# A fitted model's guesses for known or invented materials (not simulated directly)

crystal	functional	remark	result
junction between β-(AlxIn1−x)2O3 (x = 0.75) and β-Ga2O3 on β-Al0.75In0.5Ga0.75O3(010)	an ML model of a dielectric-dependent hybrid+SOC	this method failed a lab check	valence band discontinuity ΔE_v (positive if higher in β-Al1.5In0.5O3) -0.28 eV
junction between BiGaO3 and PbZrxTi1−xO3 (x = 0.75) on La0.5Bi0.5ScO3(001)	an ML model of a dielectric-dependent hybrid+SOC	this method failed a lab check	valence band discontinuity ΔE_v (positive if higher in BiGaO3) -0.06 eV